Machine-learning estimates, not calculations

Cu on the Au site paired with a Au vacancy in Au (fcc) was studied in estimated r2SCAN, where its migration barrier equals 0.66 eV.
Within estimated HSE06, a nearest-neighbor pair of an Y_Al substitution and Fe in place of one Al atom in α-Al2O3 is found to have a fixed-charge binding energy (q = +2) of 0.27 eV.